Crystal & Space group & Theory & Bulk resistivity at room temperature [μΩ cm] \\
\hline
B12 Sc2 Si3 Y2 Zr3 & #139 & ML-PBEsol with spin–orbit coupling & 19.4 \\
Li4 Pd1 Pt3 Zn12 & #63 & ML-DFT (PBEsol) & 14.5 \\
Ag3 Lu2 Pd6 Zn8 & #166 & ML-r2SCAN meta-GGA & 18.0 \\
C2 Cu1 Ga1 V4 & #83 & ML-DFT (PBEsol) & 44.4 \\
LiPd6Te & I4/mmm & ML-r2SCAN meta-GGA & 11.3 \\
Au1 Hf3 O1 & #63 & ML-DFT (PBEsol) & 69 \\
N9 Nb4 Zr4 & #13 & ML-DFT (PBEsol) & 65 \\
Al10 Ba3 Ce7 Cu3 & #148 & ML-r2SCAN meta-GGA & 193 \\